These calculated values have been blurred a little, so none is exact

Within approximate r2SCAN, vacancy-assisted diffusion of substitutional Ag on Cu sites in Cu is found to have a ΔEm for 3D migration of 1.14 eV. Within approximate HSE06, the C_As-H_i associate in GaAs is found to have an association energy (neutral defects, positive if bound) of 2.57 eV. Vanadium migration by the interstitial mechanism in GeO2 (space group P3121) (α-quartz, charge +2, unpaired electrons: 3) was studied in approximate r2SCAN, where its Em along [0 0 1] equals 0.25 eV. C diffusing interstitially in polar orthorhombic HfO2 (space group Pca21, No. 29) (q=-2) was studied in approximate r2SCAN, where its Em along [0 0 1] equals 1.1 eV.